Properties predicted by machine learning for real and hypothetical materials (not first-principles results)

We ran ML-r2SCAN on ordered Ba₀.₅Ca₀.₅AlSiN₃ (P1, no. 1) and found that its 66 component of the elastic stiffness tensor in Voigt notation is 96.4 GPa.